Approximate values from a learned model for possibly hypothetical materials.

ML-r2SCAN+rVV10 gives cubic YSe(100) on a monoclinic Al2O3(100) substrate (remark: this method failed a lab check) an interfacial work of separation of 0.4 J/m2.